Surrogate-model predictions

formula	theory	remark	work of separation W_sep [J m⁻²]
C2/m Ni3Sn4(001) on Pm-3m NdCd(110)	ML-estimated r2SCAN+rVV10	-	2.14
LuMg(110) (Pm3̄m)/Ta₃AlC₂(0001) (P6₃/mmc)	ML-estimated r2SCAN+rVV10	-	3.37
HgPo(100) (Fm3̄m)/PbF₄(001) (I4/mmm)	ML-estimated r2SCAN+rVV10	this method failed a lab check: work of separation	0.75
AuSn(0001) (P6₃/mmc)/PrB₆(111) (Pm3̄m)	ML-estimated r2SCAN+rVV10	-	1.43
TmIn₃(110) (Pm3̄m)/BaPd(010) (Cmcm)	ML-estimated r2SCAN+rVV10	-	1.45
PrMg(100) (Pm3̄m)/Ni₂B(211) (I4/mcm)	ML-estimated r2SCAN+rVV10	-	3.33
Re(0001) (P6₃/mmc)/BaHI(001) (P4/nmm)	ML-estimated r2SCAN+rVV10	this method failed a lab check: work of separation	0.64
ZnIn₂Se₄(001) (I4̄)/CaZrO₃(010) (Pnma)	ML-estimated r2SCAN+rVV10	-	1.13
Bi(011̄2) (R3̄m)/Li₂Te(110) (Fm3̄m)	ML-estimated r2SCAN+rVV10	this method failed a lab check: work of separation	0.3
Ba₂ZnO₃(001) (C2/c)/LiF(100) (Fm3̄m)	ML-estimated r2SCAN+rVV10	-	0.53
Pd₃S(110) (Cmcm)/ZrW₂(110) (Fd3̄m)	ML-estimated r2SCAN+rVV10	-	4.88
Ti(101̄1) (P6₃/mmc)/Ir₄Si₅(001) (P2₁/m)	ML-estimated r2SCAN+rVV10	-	4.55
Sr(111)–rock salt-type CaO(001) interface	ML-estimated r2SCAN+rVV10	this method failed a lab check: a work of adhesion's change between two substrates	0.36
Fd-3m LaNi2(110) on Pbcn Mo2C(010)	ML-estimated r2SCAN+rVV10	-	3.66
TmAu(100) (Pm3̄m)/Bi₂Ir₂O₇(100) (Fd3̄m)	ML-estimated r2SCAN+rVV10	-	4.34
Ta(111) (Im3̄m)/Sr(101̄1) (P6₃/mmc)	ML-estimated r2SCAN+rVV10	-	2.03